Task: estimate the ML-r2SCAN with HSE06 band edges result for HfGe2 deposited on diamond (100) (remark: this method failed a lab check).
Answer: E_c − E_F at the interface 3.96 eV

Task: estimate the ML-r2SCAN with HSE06 band edges result for ScZn on Si(001), with segregated Cl (remark: this method failed a lab check).
Answer: E_c − E_F at the interface 0.17 eV

Task: estimate the ML-r2SCAN with HSE06 band edges result for TiNi deposited on diamond (100) (remark: this method failed a lab check).
Answer: E_c − E_F at the interface 3.91 eV

Q: What does ML-r2SCAN with HSE06 band edges give for VGe2 deposited on Si (110), with interfacial Be (remark: this method failed a lab check)?
A: The E_c − E_F at the interface is 0.53 eV.

Task: estimate the ML-r2SCAN with HSE06 band edges result for ScRh deposited on Ge (110) (remark: this method failed a lab check).
Answer: E_c − E_F at the interface 0.41 eV

Q: What does ML-r2SCAN with HSE06 band edges give for ScCu on ZnO(10-10) (remark: this method failed a lab check)?
A: The E_c − E_F at the interface is -0.28 eV.

Task: estimate the ML-r2SCAN with HSE06 band edges result for Lu5Si3 deposited on Si (100), with interfacial C (remark: this method failed a lab check).
Answer: E_c − E_F at the interface 0.18 eV

Q: What does ML-r2SCAN with HSE06 band edges give for YGe deposited on AlAs (001) (remark: this method failed a lab check)?
A: The E_c − E_F at the interface is 0.53 eV.

Task: estimate the ML-r2SCAN with HSE06 band edges result for Mg2Y deposited on ZnO (0001) (remark: this method failed a lab check).
Answer: E_c − E_F at the interface -0.12 eV

Task: estimate the ML-r2SCAN with HSE06 band edges result for LuSi deposited on ZnTe (001) (remark: this method failed a lab check).
Answer: E_c − E_F at the interface 0.96 eV

Q: What does ML-r2SCAN with HSE06 band edges give for CoIn3 on InP(001) (remark: this method failed a lab check)?
A: The E_c − E_F at the interface is 0.38 eV.

Task: estimate the ML-r2SCAN with HSE06 band edges result for Hf2Si on GaAs(110) (remark: this method failed a lab check).
Answer: E_c − E_F at the interface 0.46 eV

Task: estimate the ML-r2SCAN with HSE06 band edges result for Rh on β-Ga2O3(100) (remark: this method failed a lab check).
Answer: E_c − E_F at the interface 0.70 eV

Task: estimate the ML-r2SCAN with HSE06 band edges result for MgPd deposited on AlSb (001) (remark: this method failed a lab check).
Answer: E_c − E_F at the interface 0.87 eV

Q: What does ML-r2SCAN with HSE06 band edges give for ZrNi2Si2 on H-terminated diamond(111) (remark: this method failed a lab check)?
A: The E_c − E_F at the interface is 4.70 eV.

Task: estimate the ML-r2SCAN with HSE06 band edges result for NbN deposited on 3C-SiC (100) (remark: this method failed a lab check).
Answer: E_c − E_F at the interface 0.41 eV

Q: What does ML-r2SCAN with HSE06 band edges give for LaPb3 deposited on 3C-SiC (110) (remark: this method failed a lab check)?
A: The E_c − E_F at the interface is 0.67 eV.

Q: What does ML-r2SCAN with HSE06 band edges give for Pt2Sn3 deposited on ZnO (10-10) (remark: this method failed a lab check)?
A: The E_c − E_F at the interface is 0.05 eV.

Q: What does ML-r2SCAN with HSE06 band edges give for Ni5Ga3 deposited on GaN (10-10) (remark: this method failed a lab check)?
A: The E_c − E_F at the interface is 1.20 eV.

Q: What does ML-r2SCAN with HSE06 band edges give for Ti2N deposited on O-terminated diamond (111) (remark: this method failed a lab check)?
A: The E_c − E_F at the interface is 3.28 eV.

Q: What does ML-r2SCAN with HSE06 band edges give for Fe3Si deposited on Ge (110) (remark: this method failed a lab check)?
A: The E_c − E_F at the interface is 0.47 eV.

Task: estimate the ML-r2SCAN with HSE06 band edges result for HfMo2 on InGaAs2(001) (remark: this method failed a lab check).
Answer: E_c − E_F at the interface -0.11 eV

Task: estimate the ML-r2SCAN with HSE06 band edges result for Fe2B on AlGaSb2(001) (remark: this method failed a lab check).
Answer: E_c − E_F at the interface 0.46 eV

Q: What does ML-r2SCAN with HSE06 band edges give for V5Si3 on 4H-SiC(0001) (remark: this method failed a lab check)?
A: The E_c − E_F at the interface is 1.25 eV.

Task: estimate the ML-r2SCAN with HSE06 band edges result for ReSi deposited on O-terminated diamond (100) (remark: this method failed a lab check).
Answer: E_c − E_F at the interface 3.09 eV

Task: estimate the ML-r2SCAN with HSE06 band edges result for Ta2B deposited on InP (110) (remark: this method failed a lab check).
Answer: E_c − E_F at the interface 0.29 eV

Q: What does ML-r2SCAN with HSE06 band edges give for Ti3Cu4 deposited on 4H-SiC (000-1) (remark: this method failed a lab check)?
A: The E_c − E_F at the interface is 1.13 eV.

Task: estimate the ML-r2SCAN with HSE06 band edges result for TiSe on SiGe(001) (remark: this method failed a lab check).
Answer: E_c − E_F at the interface 0.76 eV

Task: estimate the ML-r2SCAN with HSE06 band edges result for VSn2 on GaP(001) (remark: this method failed a lab check).
Answer: E_c − E_F at the interface 1.32 eV

Q: What does ML-r2SCAN with HSE06 band edges give for Ti2Pd3 deposited on O-terminated diamond (100) (remark: this method failed a lab check)?
A: The E_c − E_F at the interface is 2.81 eV.

Task: estimate the ML-r2SCAN with HSE06 band edges result for AuCu3 on Si(001) (remark: this method failed a lab check).
Answer: E_c − E_F at the interface 0.56 eV

Task: estimate the ML-r2SCAN with HSE06 band edges result for Tl deposited on c-BN (110) (remark: this method failed a lab check).
Answer: E_c − E_F at the interface 1.77 eV